Co2ZrGe in Fm-3m by ML-r2SCAN meta-GGA → bulk modulus 180 GPa